Parameter used for Ho2MnCuO6 — ML-estimated band gap E_g: 1.00 electronvolts
Cu3In0.35Cl0.65S4 (ML-estimated energy gap: 0.99 electron-volts)
Al5Se6? ML-estimated energy gap is 2.38 eV.
What's the ML-estimated energy gap of CuGaSe7Tb3? It's 2.16 electron volts.
The ML-estimated forbidden gap of Dy2.88Tb0.12Al0.5SiS7 is on the order of 2.76 electron-volts.
For AgSbSe4Sn2, the room-temperature ML-estimated fundamental band gap is 0.38 eV.
In the case of Ca2Ru0.97Ir0.03O4, the room-temperature ML-estimated band gap is 1.1 eV.
RT ML-estimated bandgap of BaIr0.03Ti0.97O3 (R3m, No. 160): 3.41 eV